These calculated values have been blurred a little, so none is exact.

Result for Na in an interfacial interstitial site of the GaAs/Ge(110) heterostructure (1.46×10¹⁴ per cm²), approximate r²SCAN level, partition energy (inside GaAs less inside Ge): -0.02 eV.
The value we adopt for the approximate HSE partition energy (inside Ge less inside Si0.25Ge0.75) of S in place of Ge or Si at the interface of Ge on Si0.25Ge0.75(001) (1.59×10¹⁴ per cm²) (remark: the alloy is an ordered stand-in) is 0.23 eV.
For Bi substituting for As or P at the In0.5Al0.5As/InP(001) interface (1.43×10¹⁴ per cm²), the partition energy (inside In0.5Al0.5As less inside InP) expected from approximate HSE is about 0.01 eV.
For the Ge/Si(001) heterostructure with an interfacial Ge or Si atom replaced by Sn (1.69×10¹⁴ per cm²), approximate r²SCAN gives the partition energy (inside Ge less inside Si) as 0.0 eV.
Approximate HSE | the Ge/Si(001) heterostructure with an interfacial Ge or Si atom replaced by Se (1.69×10¹⁴ per cm²) | partition energy (inside Ge less inside Si) | 0.15 eV
[approximate HSE] The partition energy (inside Ge less inside Si) for O as an interstitial at the interface of Ge on Si(111) (1.95×10¹⁴ per cm²) is about 1.4 eV.
The table lists the approximate HSE partition energy (inside GaAs less inside Ge) for O in an interfacial interstitial site of the GaAs/Ge(110) heterostructure (1.46×10¹⁴ per cm²) as about 0.4 eV.
Method: approximate r²SCAN; property: partition energy (inside Si0.5Ge0.5 less inside Ge); structure: Ga_Ge or Ga_Si at the Si0.5Ge0.5/Ge(001) heterointerface (1.55×10¹⁴ per cm²) (remark: the alloy is an ordered stand-in); value: about 0.3 eV.
[approximate r²SCAN] The partition energy (inside Si less inside Si0.75Ge0.25) for lead occupying germanium or silicon sites at the interface of silicon grown on (001)-oriented Si0.75Ge0.25 (1.66×10¹⁴ per cm²) (remark: the alloy is an ordered stand-in) is about -0.03 eV.
For a system consisting of Te replacing As at the interface between In0.25Ga0.75As and the GaAs(001) substrate (1.56×10¹⁴ per cm²), the approximate r²SCAN partition energy (inside In0.25Ga0.75As less inside GaAs) is about -0.11 eV.
Checked the approximate r²SCAN partition energy (inside AlAs less inside GaAs) for interstitial H at the AlAs/GaAs(001) interface (1.56×10¹⁴ per cm²) (remark: a nearly equal site gives another shift) and got about -0.19 eV.
The approximate r²SCAN partition energy (inside Al0.25Ga0.75As less inside GaAs) for In substituting for Al or Ga at the Al0.25Ga0.75As/GaAs(001) interface (1.56×10¹⁴ per cm²) is -0.05 eV.
Approximate r²SCAN predicts the partition energy (inside Si0.5Ge0.5 less inside Si) for Si0.5Ge0.5 on (111) Si with Al substitution for either Ge or Si at the interface (1.95×10¹⁴ per cm²) (remark: the alloy is an ordered stand-in) to be -0.30 eV.
